Estimated by a model fitted to DFT

Task: estimate the ML-estimated HSE06 result for Zn on Si's site next to interstitial Fe in β-Si3N4 [P63/m] (remark: shallow levels aren't counted).
Answer: +1/0 level relative to the VBM 0.78 eV

Task: estimate the ML-estimated HSE06 result for Sc on Hf's site next to interstitial Be in monoclinic HfO2 [P21/c] (remark: shallow levels aren't counted).
Answer: +2/+1 level relative to the VBM 0.06 eV

Task: estimate the ML-estimated HSE06 result for substitutional Al on the Zr sublattice paired with an I atom occupying an O site in Hf0.5Zr0.5O2 in hafnia's polar orthorhombic form, with Hf and Zr in alternate (001) planes (remark: shallow levels aren't counted).
Answer: energy of the +2/0 transition above the valence band top 1.43 eV

Task: estimate the ML-HSE06 result for a complex of fluorine on the carbon site and tellurium replacing a carbon atom in 4H-SiC (remark: shallow levels aren't counted).
Answer: location of ε(+1/0) above the valence band edge 2.61 eV

Q: What does ML-estimated HSE06 give for an empty In lattice site adjacent to a single In vacancy in bixbyite In2O3 [Ia-3] (remark: shallow levels aren't counted)?
A: The ε(-1/-3) referenced to the valence band edge is 2.29 eV.

Q: What does ML-HSE06 give for C at an O site paired with a Cl_i interstitial in beta-Ga2O3 [C2/m] (remark: shallow levels aren't counted)?
A: The (+3/+1) level measured from the valence band maximum is 2.21 eV.

Q: What does ML-estimated HSE06 give for a vacancy left by a missing Al atom next to the Ag-on-Al substitution in theta-Al2O3 (remark: shallow levels aren't counted)?
A: The position of the 0/-1 level above the VBM is 1.18 eV.